Estimates, from a fitted model

# ML-estimated E_g [eV]; ML-estimated bulk modulus [GPa]; ML-estimated Debye characteristic temperature [K]
MgGa2Ag6Se7 is 1.50, 50, 179
Ca0.3Ba0.7NbNO2 is 2.08, 139, 439
Rb2Mg3Si2S8 is 4.22, 29.1, 280
Al0.2Ga0.8Sb is 0.93, 57, 275
Tl2SbP2S7 is 2.24, 18.9, 170
K4PbSe3 is 1.91, 17.3, 158
Sr2CaAs4P2 is 1.10, 44.6, 275
HTa3(BiO3)4 is 3.26, 96, 294
CsAgSnS3 is 2.32, 20.3, 162
NaPrO2 is 4.55, 85, 390
NaK3GeO4 is 4.51, 42.5, 324
LiLaSe2 is 2.56, 44.3, 242
CsTlS0.8O1.2 is 2.18, 24.2, 140
InO6SbBa0.02Sr1.98 is 4.00, 154, 461
CaP2HCl7 is 5.01, 11.1, 181
RbEuF3 is 3.03, 41.5, 253
CO1.96S0.04 is 8.28, 7.4, 195
Pt2ON2 [P63/mmc] is 0.96, 150, 279
Rb0.97Cs0.03CuCl3 is 2.25, 18.0, 175
potassium thiogallate (KGaS2) is 3.65, 31.5, 249
KBa2Ta2N3O6 is 2.72, 76, 317
Cs4Li9(SbS3)4 is 2.79, 19.7, 207
Al0.93Mn0.07N is 5.02, 206, 862
Rb1.5K0.5LiNbS4 is 2.93, 18.0, 193